1. monoclinic K₃IrPb₆O₁₃(1 0 -1) surface (space group No. 5): ML-r2SCAN ionization energy 4.22 eV
2. hexagonal FeNb₃B₈ (space group No. 191): ML-r2SCAN bulk modulus 278 GPa
3. trigonal Be₁₂Co₅Ni₃Pt₇Au (space group No. 156): ML-r2SCAN predicted bandgap 0.00 eV
4. MgGaInO4 (space group P1): ML-r2SCAN, quasi-harmonic to first order average linear CTE at 300 K (r2SCAN) 5.8 ×10⁻⁶ K⁻¹